* Hf3NiO (Cm): ML-DFT (r2SCAN) bare plasma frequency ω_pl 2.65 eV
* (011)-oriented monoclinic C10H16N2O4 surface (P2_1/c): an ML model of the study of adsorption in HSE06 (starting from r2SCAN+rVV10's structures) hybrid-DFT (HSE06) adsorption energy for *S 0.80 eV
* (001)-oriented orthorhombic BiFe2H3 surface (Cmce): an ML model of the study of adsorption in HSE06+D4 (starting from r2SCAN+rVV10's structures) HSE06+D4 adsorption energy of sulfur -1.06 eV
* cubic LaMg2Zn (F-43m): ML-DFT (r2SCAN) estimated band gap 0.00 eV
* In0.0625Al0.9375As0.6875P0.3125/GaAs1−xSbx (x = 0.375) interface on a (001) GaSb substrate: ML-HSE06 + SOC (remark: this method failed a lab check) VBO (In0.0625Al0.9375As0.6875P0.3125 relative to GaAs0.625Sb0.375) -0.70 eV
* ZrGe (010) [Pnma] on a Ba2ZrS4 (101) [I4/mmm] substrate: ML-r2SCAN+rVV10 with HSE06 band edges (remark: this method failed a lab check) Schottky barrier height for electrons -0.51 eV
* triclinic Ba7CoTi6Ir2O24 (P1): ML-hybrid DFT (HSE06) ion-clamped dielectric constant 5.20
* amorphous Sb95Sc5 oxide: ML-hybrid DFT (HSE06) (remark: a learned potential made the glass) estimated gap with tail states 3.44 eV
* AlN (10-10)–Rh2Sn interface: ML-r2SCAN with HSE06 band edges (remark: this method failed a lab check) Schottky barrier height for electrons 3.22 eV
* trigonal RbCu3Te2 (P-3m1), Cu_Te: ML-r2SCAN with HSE06 band edges (remark: further charges may be stable) (0/−) charge transition level above the VBM 0.95 eV
* monoclinic Ba2YAg5S6 (C2/m): ML-r2SCAN+rVV10 and HSE06 ion-clamped dielectric constant 6.09
* RbLuSe2 (10-11) [R-3m]/BaCu2Se2 (100) [Pnma] interface: ML-r2SCAN+rVV10 (remark: this method failed a lab check) interfacial work of separation 0.81 J/m2
* amorphous Al40P39Si21 oxide: ML-r2SCAN+rVV10 (remark: a learned potential made the glass) per-atom formation energy -2.82 eV atom⁻¹
* non-crystalline HfO2-La2O3-SiO2 (16.3 mol% La2O3 and 14 mol% SiO2, balance HfO2): ML-r2SCAN+rVV10 (remark: a learned potential made the glass) per-atom formation energy -3.67 eV atom⁻¹
* non-crystalline Si0.85Zr0.15O2: ML-DFT (r2SCAN) (remark: a learned potential made the glass) total dielectric constant (electronic + ionic) 4.92
* a-Ga9Ge24Hf60P7: ML-r2SCAN+rVV10 (remark: a learned potential made the glass) mass per unit volume 11.56 g cm⁻³